Estimated by a model fitted to DFT

1. rutile SnO2 (P42/mnm), Sc_Sn-Ni_i complex: estimated HSE06 defect-pair binding energy for Sc_Sn(-1) + Ni_i(+2) → Sc_Sn–Ni_i(+1) 1.5 eV
2. HfO2, Se_O–V_O pair in charge state +2, monoclinic: estimated r2SCAN activation energy for migration 2.75 eV
3. SrTiO3 (I4/mcm), +1 state of the F interstitial, tetragonal: surrogate r2SCAN diffusion barrier 1.84 eV
4. rock-salt TiC, P(C) diffusing via V(C): estimated r2SCAN migration barrier 4.47 eV
5. MgO (Fm-3m), La on Mg's site next to Zr on Mg's site: ML-HSE06 binding energy of the neutral pair 0.62 eV
6. β-Si3N4, Ga substituting for Si and the Ti_Si substitutional defect side by side: surrogate HSE06 (remark: shallow levels aren't counted) ε(0/-1) above the valence band maximum 0.55 eV
7. w-AlN, substitutional Sc on the Al site and the Re-on-Al substitution on neighbouring sites: ML-HSE06 (remark: shallow levels aren't counted) 0/-1 level relative to the VBM 4.48 eV
8. SiGe, ordered as zinc blende (the real alloy is random), Au atom at an interstitial site, q = 0: ML-estimated r2SCAN long-range migration barrier 0.49 eV